Predictions of a model fitted to DFT for real and hypothetical materials (not simulated directly):

compound, symmetry, functional, imaginary part of the interband dielectric function at 5 eV
Te2N2F, "I4/mmm, tetragonal", ML-r2SCAN, 3.49
La3FeN, "Pnma, orthorhombic", ML-r2SCAN, 5.95
Ta6MnSi, "Cm, monoclinic", ML-r2SCAN, 13.1
Ti2Al4Zn3Ga3, "Amm2, orthorhombic", ML-r2SCAN, 10.8
LaAgLu11, "C2/m, monoclinic", ML-r2SCAN, 4.31
La5Ir19P12, "P-62m, hexagonal", ML-r2SCAN, 10.9
Ba5Al2P4Rh2Au6, "R3m, rhombohedral", ML-r2SCAN, 6.48
Zr5N4, P-3m1, ML-r2SCAN, 5.45